Machine-learning estimates for possibly hypothetical materials (not simulated directly):

ZrCo2O4 in Pnma, 300 K by ML-r2SCAN+U => lattice thermal diffusivity 1.4 mm²/s
TiV2WO10 in P21, at 300 K by ML-r2SCAN+U => lattice thermal diffusivity 0.8 mm²/s
GeW2Se4S in P3m1, at 300 K by ML-r2SCAN+rVV10 => lattice thermal diffusivity 16 mm²/s
BiTh4AsSe11 in Fmmm, 300 K by ML-DFT-r2SCAN => lattice thermal diffusivity 0.7 mm²/s
CaBa2Te3 in P-3m1, 300 K by ML-r2SCAN+rVV10 => lattice thermal diffusivity 4 mm²/s
LiNaCsSb in P-3m1, 300 K by ML-r2SCAN+rVV10 => lattice thermal diffusivity 1.2 mm²/s
SnAg2BaS4 in P3_121, 300 K by ML-DFT-r2SCAN => lattice thermal diffusivity 0.39 mm²/s
Y2FeGaO6 in P21/c, at 300 K by ML-r2SCAN+U => lattice thermal diffusivity 2.1 mm²/s
PtGeSeS2 in I-42d, 300 K by ML-r2SCAN+rVV10 => lattice thermal diffusivity 10 mm²/s
AlMnCe2Se4 in I-4, 300 K by ML-r2SCAN+rVV10 => lattice thermal diffusivity 0.8 mm²/s
Y2PO5 in C2/c, 300 K by ML-r2SCAN+U => lattice thermal diffusivity 1.5 mm²/s
Li4MgPbSe5 in P21, at 300 K by ML-r2SCAN+rVV10 => lattice thermal diffusivity 1.5 mm²/s
Ca2RhRuO6 in R-3, at 300 K by ML-DFT-r2SCAN => lattice thermal diffusivity 1.6 mm²/s
RuTlF5 in C2/c, 300 K by ML-r2SCAN+U => lattice thermal diffusivity 0.4 mm²/s
orthorhombic inverse perovskite Ca3GeO in Pnma, 300 K by ML-DFT-r2SCAN => lattice thermal diffusivity 1.5 mm²/s
MgKHF2 in P2/m, 300 K by ML-r2SCAN+rVV10 => lattice thermal diffusivity 2.1 mm²/s
GaAlLa2O6 in P2_1/c, 300 K by ML-r2SCAN+U => lattice thermal diffusivity 1.8 mm²/s
Ca2EuRuO6 in P21/c, at 300 K by ML-DFT-r2SCAN => lattice thermal diffusivity 1.1 mm²/s
Mg2GeSe3F2 in Pnma, 300 K by ML-DFT-r2SCAN => lattice thermal diffusivity 1.3 mm²/s
AlZn2SbTe2 in Cc, 300 K by ML-r2SCAN+rVV10 => lattice thermal diffusivity 8 mm²/s
PrB3O6 in C2/c, at 300 K by ML-DFT-r2SCAN => lattice thermal diffusivity 2.5 mm²/s
Zn2CdP2 in P-3m1, 300 K by ML-DFT-r2SCAN => lattice thermal diffusivity 1.0 mm²/s
Mg5OS4 in I-4m2, 300 K by ML-DFT-r2SCAN => lattice thermal diffusivity 7 mm²/s
Ba2AgIO6 in Fm-3m, 300 K by ML-DFT-r2SCAN => lattice thermal diffusivity 0.7 mm²/s